Estimated by a model fitted to DFT

1. cementite-type Cr3C(001) on CsCl-type YAg(100): estimated r2SCAN+rVV10 work of separation 3.58 J/m²
2. cubic ScN(100) on tetragonal Ag2BaGeS4(001): estimated r2SCAN+rVV10 work of separation 0.7 J/m²